Estimates, from a fitted model

Table. ML-estimated elastic constant C44 [gigapascals].
VFeNi 110
RbCsCl2 5.6
Cu2.9492Al0.6362Tl0.2726Be0.142 60
Nb0.74Mo0.26 33
GaSbSe4 18
Ag0.94Sb0.06 33
Cs0.96K0.04 1.4
potassium lithium tungstate 14
CoIn 66
MnCrP 110
NiKBr3 5.6
YbIn5Ru 40
Nb0.2Mo0.8 100
BaNiSb3 28
K2PdBr2.4Cl1.6 7.1
CdNaH3 15
Cd3In2Pd 23
TiRb2Sb6S18 14
Pb0.6Sr0.4ClF 21
CuBi2 16
Al0.8Co6.004Fe0.316Ge0.88 90
PrNaCs2Cl6 9
ErAsO4 65
LaGe3 42